Approximate values from a learned model:

Calculations on the (010) face of orthorhombic Ta$_{3}$SnC (Cmcm, No. 63) with ML-r²SCAN yield an E$_{surf}$ of 1.71 J/m2.
With ML-r2SCAN+rVV10, we obtain for the (100) surface of Cs3Y2I6Cl3 (P21212) an E$_{surf}$ of 0.19 J/m2.